Calculated results with some random noise added

approximate HSE06 predicts that Ba at a site normally held by Hf immediately neighbouring the F interstitial in monoclinic HfO2 (remark: Ba_Hf–F_i can rearrange into a lower defect; F_i can rearrange into a lower defect) has a binding energy at E_F = mid-gap of 0.34 eV.